Properties predicted by machine learning for materials that may not exist (not simulated directly)

With ML-r2SCAN+rVV10, we obtain for Cs2Se3 (Cmc21) (at 300 K) a tunnelling contribution as a percentage of thermal conductivity of 16.4.
With ML-r²SCAN, we obtain for rhombohedral RbPd$_{2}$Te$_{3}$ (R-3m) (at 300 K) a tunnelling contribution as a percentage of thermal conductivity of 8.4.